Values estimated by a neural network for real and hypothetical materials (not first-principles results):

When Mg2Ga3O6(O2) [I-42m] is calculated with ML-HSE06, the predicted energy gap is 0.50 eV.
We ran ML-HSE06 on Ca2CuN2 [I4/mmm] and found that its predicted energy gap is 0.00 eV.
When BaZn4S5 [P3m1] is calculated with ML-HSE06, the predicted energy gap is 2.46 eV.
We ran ML-HSE06 on C16H39KO6Si3 [R3] and found that its predicted energy gap is 6.30 eV.
We ran ML-HSE06 on Ag2PbTiSe2S2 [C2] and found that its predicted energy gap is 1.83 eV.
We ran ML-HSE06 on PbHfGe2O7 [C2] and found that its predicted energy gap is 4.85 eV.
We ran ML-HSE06 on Ni12Sb3P2 [Im-3m] and found that its predicted energy gap is 0.00 eV.
We ran ML-HSE06 on Ca12Zr4BrN13 [Cmcm] and found that its predicted energy gap is 2.20 eV.
When CaGaSnN3 [Cc] is calculated with ML-HSE06, the predicted energy gap is 2.54 eV.
When SiPSe [C2] is calculated with an ML model of an optimally tuned hybrid with spin-orbit coupling, the predicted energy gap is 2.81 eV.
We ran ML-HSE06 on Rb8HfSi3Hg8Te16 [I222] and found that its predicted energy gap is 1.80 eV.
We ran ML-HSE06 on La15MoO16Pu3Cr8Cl [Pm] and found that its predicted energy gap is 0.00 eV.
When Cs2NaGdH6 [P63/mmc] is calculated with ML-HSE06, the predicted energy gap is 3.56 eV.
We ran ML-HSE06 on Na3RhH4 [R3m] and found that its predicted energy gap is 1.59 eV.
When Fr3Cu2MnCl8 [R3m] is calculated with ML-HSE06, the predicted energy gap is 0.00 eV.
We ran ML-HSE06 on Zn2PdSi2 [P4/mbm] and found that its predicted energy gap is 0.00 eV.
When CrW3Te8 [R-3m] is calculated with ML-HSE06, the predicted energy gap is 0.00 eV.
We ran ML-HSE06 on C5H5N5 [P21/c] and found that its predicted energy gap is 5.08 eV.
We ran ML-HSE06 on LiB3C [P21/c] and found that its predicted energy gap is 2.12 eV.
We ran ML-HSE06 on RbVOF3 [Pbam] and found that its predicted energy gap is 4.32 eV.
When Na3Ti5Tl6Cl24 [R3] is calculated with ML-HSE06, the predicted energy gap is 1.81 eV.
When LiAlP2S6 [I-42m] is calculated with ML-HSE06, the predicted energy gap is 3.64 eV.
When Co2BPSe6 [P21/c] is calculated with ML-HSE06, the predicted energy gap is 1.57 eV.
When Ba2Cd(OH)6 [P21/c] is calculated with ML-HSE06, the predicted energy gap is 5.09 eV.